Estimated by a model fitted to DFT

ML-predicted HSE06 run on monoclinic HfO2, P_O-O_i pair (remark: shallow levels aren't counted) finished: +5/+3 ionization level above the VBM = 1.44 eV
estimated HSE06 run on zinc-blende SiGe, P at a site normally held by Ge immediately neighbouring Ga substituting for Ge, an ordered alloy finished: binding energy with pair and constituents neutral = 1.44 eV